Machine-learning estimates, not calculations

ML-predicted HSE06 predicts that the +1 state of Ni on the Si site paired with a Si vacancy in SiC (F-43m) (3C) has a migration enthalpy of 5.27 eV. estimated r2SCAN gives the +3 state of In_i in zircon, ZrSiO4 an energy barrier for diffusion (excluding formation) of 0.36 eV. surrogate HSE06 predicts that Li(In) diffusing via V(In) in charge state -5 in In2O3 (bixbyite) has a migration barrier of 1.6 eV. surrogate r2SCAN predicts that interstitial Cr diffusion in GeO2 (P42/mnm) (rutile, charge +2) has a migration barrier of 1.03 eV. surrogate r2SCAN gives W migration by the interstitial mechanism in C (Fd-3m) (diamond-cubic, charge +1) a kinetic barrier to long-range diffusion of 3.21 eV. ML-HSE06 gives the +3 state of N on the O site paired with a O vacancy in monoclinic ZrO2 a migration barrier of 1.98 eV. ML-estimated HSE06 gives carbon hopping via vacancies in AlAs (F-43m) (zinc-blende, on As's site, paired with a vacancy of As, charge +2) a hopping barrier for long-range diffusion of 2.33 eV. ML-predicted HSE06 predicts that diffusing Ru interstitials with charge 0 in zinc-blende GaSb has a kinetic barrier to long-range diffusion of 0.85 eV. surrogate r2SCAN predicts that Bi_i carrying total charge +1 in GaAs (F-43m) (zinc-blende) has a hopping barrier for long-range diffusion of 1.01 eV. ML-r2SCAN predicts that Re(i) in the +2 charge state in Y3Al5O12 (garnet) has a migration enthalpy of 1.47 eV. ML-predicted HSE06 gives N atom at an interstitial site, q = -1 in monoclinic HfO2 a long-range migration barrier of 2.04 eV. ML-predicted HSE06 predicts that Ga-site As with an adjacent Ga vacancy, q = -3 in β-Ga2O3 has a kinetic barrier to long-range diffusion of 2.75 eV. ML-r2SCAN predicts that interstitial As atoms carrying total charge -1 in rutile TiO2 has a long-range migration barrier of 1.07 eV. ML-HSE06 gives interstitial Ti diffusion in SnO (P4/nmm) (tetragonal, charge +2) a hopping barrier for long-range diffusion of 1.1 eV. ML-r2SCAN predicts that mobile interstitial Sb with charge +1 in ZnS (F-43m) (zinc-blende) has a migration enthalpy of 0.78 eV. surrogate r2SCAN gives the +1 state of W in interstitial configuration in orthorhombic Si2N2O a hopping barrier for long-range diffusion of 0.76 eV.